Learned estimates of DFT results (not calculations):

ML-r²SCAN+U+rVV10 predicts that MnScTiO5 in Pmmm has an estimated electronic band gap of 1.3 eV.
ML-HSE predicts that non-crystalline 65.8SiO2-23.5Al2O3-10.7Sc2O3 (mol%) (remark: a learned potential made the glass) has an estimated Eg (with band tails) of 5.6 eV.
ML-r²SCAN on a learned potential's paths gives Pb vacancy migration in orthorhombic ScNiPb3 in Cmmm, #65 (path: the easiest) an E_mig of 0.4 eV.
ML-r²SCAN gives orthorhombic CaIrGaAl(100) in Cmc2_1, #36 a work function Φ of 3.9 eV.
ML-r²SCAN gives Be/Cd site exchange in cubic CdBe3Se4 in P-43m, #215 (charge: 0) a site-exchange energy for two neighboring atoms of -0.3 eV.
ML-r²SCAN with HSE06's shift gives non-crystalline 32.5La2O3-35.8SiO2-31.8MgO (mol%) (remark: a learned potential made the glass; this method failed a lab check) an estimated Tauc band gap of 5.8 eV.
ML-r²SCAN+rVV10 predicts that non-crystalline 65BaO-18ZrO2-17MgO (mol%) (remark: a learned potential made the glass) has a formation energy of -3.1 eV/atom.
ML-HSE predicts that monoclinic Sr2CaGa6O12 in P2_1/c, #14 (remark: without LO-TO splitting) has a top zone-centre optical mode of 819 cm⁻¹.